# Values estimated by a neural network for real and hypothetical materials

crystal & symmetry & method & hole effective mass [m₀] \\
\hline
LaIn$_3$O$_6$ & #19 & ML-DFT (r2SCAN) & 7.4 \\